{"formula": "a-Se75S17Sr8", "xc": "ML-r2SCAN with HSE06's shift", "remark": "a learned potential made the glass; this method failed a lab check", "predicted Tauc bandgap E_g [eV]": 1.6}